- Pt<sub>3</sub>Sn(111) bonded to B-type pentoxide-structured Nb<sub>2</sub>O<sub>5</sub>(111): ML-r²SCAN+rVV10 (remark: this method failed a lab check) work of separation W<sub>sep</sub> 0.85 J/m²
- film of amorphous Al<sub>0.6</sub>Si<sub>0.4</sub>O<sub>1.03</sub>N<sub>0.44</sub> on InGaAs<sub>2</sub>: ML-r²SCAN with hybrid band edges (remark: a learned potential made the glass; this method failed a lab check) conduction band offset (CBO, Al<sub>0.6</sub>Si<sub>0.4</sub>O<sub>1.03</sub>N<sub>0.44</sub> relative to InGaAs<sub>2</sub>) 3.32 eV
- LaMnAs2NO8 (Aem2): ML-HSE06 estimated band gap E<sub>g</sub> 3.56 eV
- Cd2SeS (P3m1), interstitial H: ML-HSE06 (remark: further charges may be stable) donor level (+/0) above E<sub>v</sub> 1.71 eV
- In(101)/monolayer MoSSe (S side down): ML-r²SCAN+rVV10 with HSE06 band edges (remark: this method failed a lab check) Φ<sub>Bn</sub> 0.18 eV
- RbY4MnC3N6 (Cmc2_1): ML-HSE06 estimated band gap E<sub>g</sub> 1.23 eV
- CuSi<sub>3</sub>PN<sub>5</sub> (I-42m): ML-r2SCAN high-frequency dielectric constant ε<sub>∞</sub> (r2SCAN) 5.18
- HfMg on amorphous HfO2: ML-r2SCAN (remark: a learned potential made the glass) work of adhesion W<sub>ad</sub> for rigid separation 2.37 J/m²
- Ti<sub>2</sub>B<sub>3</sub>(11-20) surface (R-3c): ML-RPBE N adsorption energy (RPBE) -2.09 eV
- CaCo<sub>2</sub>Bi<sub>2</sub> (I4/mmm): ML-r²SCAN+rVV10 unscreened plasma frequency 2.90 eV
- Ba<sub>2</sub>AuO<sub>3</sub> (Cmcm): ML-r²SCANh electronic part of the relative permittivity (ε<sub>el</sub>) 4.54
- Cr<sub>2</sub>TaMn<sub>5</sub>B<sub>2</sub> (P4/mbm): ML-r2SCAN unscreened plasma frequency 2.64 eV
- Ba<sub>3</sub>Ga<sub>4</sub>O<sub>9</sub> (Cmm2): ML-r2SCAN average lattice thermal conductivity κ<sub>L</sub> at 300 K without isotope scattering (Boltzmann transport equation, r2SCAN) 1.97 W m⁻¹ K⁻¹
- Hf<sub>3</sub>GeO<sub>8</sub> (P-43m), Ta on the Hf site (Ta<sub>Hf</sub>): ML-r²SCAN with HSE06 band edges (remark: further charges may be stable) acceptor level (0/-) above E<sub>v</sub> 5.48 eV
- BiSe2Br4 (P-1), (001) surface: ML-r²SCAN+rVV10 valence band maximum below the vacuum level 6.85 eV
- NaSn(HAuO<sub>4</sub>)F (Pnma): ML-r²SCAN+rVV10 electron band mass 0.79 m0